Surrogate-model predictions

With ML-r2SCAN+rVV10, we obtain for P63/mmc Mg(10-10) on Fm-3m Rb2TeCl6(100) (remark: this method failed a lab check: work of separation) a W_sep of 0.3 J/m^2. With ML-r2SCAN+rVV10, we obtain for calcium sulfide (100) (Fm-3m) on a magnesium ditelluride (110) (Pa-3) substrate a W_sep of 0.4 J/m^2. Calculations on the potassium chloride (001) (rock salt type)/calcium(001) interface with ML-r2SCAN+rVV10 (remark: this method failed a lab check: a work of adhesion's change between two substrates) yield a W_sep of 0.2 J/m^2. With ML-r2SCAN+rVV10, we obtain for silicon ditelluride (01-11) (P-3m1) on a tantalum monoboride (111) (Cmcm) substrate a W_sep of 2.3 J/m^2. With ML-r2SCAN+rVV10, we obtain for TiIr3(111) (Pm-3m) on an InPS4(100) (I-4) substrate (remark: this method failed a lab check: work of separation) a W_sep of 1.9 J/m^2. With ML-r2SCAN+rVV10, we obtain for strontium dialuminate (110) (C2/c) on a RbHoS2(0001) (R-3m) substrate a W_sep of 0.3 J/m^2. Calculations on Ti8C5(01-12) (R-3m) on a zinc gallate (110) (Fd-3m) substrate with ML-r2SCAN+rVV10 (remark: this method failed a lab check: work of separation) yield a W_sep of 2.5 J/m^2. With ML-r2SCAN+rVV10, we obtain for Y3TaO7(110) (C2221) on an antimony telluride (0001) (R-3m) substrate a W_sep of 0.4 J/m^2. Calculations on CaCd2As2(10-11) (P-3m1) on a SrMg2As2(10-11) (P-3m1) substrate with ML-r2SCAN+rVV10 yield a W_sep of 1.3 J/m^2. With ML-r2SCAN+rVV10, we obtain for iridium(100) (Fm-3m) on a titanium digermanide (010) (Fddd) substrate a W_sep of 4.6 J/m^2. Calculations on ScPt3(100) (Pm-3m) on a barium orthoplumbate (110) (I4/mmm) substrate with ML-r2SCAN+rVV10 (remark: this method failed a lab check: work of separation) yield a W_sep of 2.5 J/m^2. With ML-r2SCAN+rVV10, we obtain for beryllium selenide (111)A (F-43m) on an erbium oxyselenide (0001) (P-3m1) substrate a W_sep of 1.6 J/m^2. Calculations on copper zinc germanium sulfide (110) (I-42m) on an YNiBi(110) (F-43m) substrate with ML-r2SCAN+rVV10 yield a W_sep of 1.4 J/m^2. Calculations on Cmcm Fe3Al2Si4(021) on Pm-3m Cu3Au(100) with ML-r2SCAN+rVV10 yield a W_sep of 3.4 J/m^2. Calculations on iron platinum (101) (P4/mmm) on a TbMg(110) (Pm-3m) substrate with ML-r2SCAN+rVV10 yield a W_sep of 3.2 J/m^2. With ML-r2SCAN+rVV10, we obtain for F-43m GaSb(111)B on P63/mmc Li3P(0001) a W_sep of 1.2 J/m^2.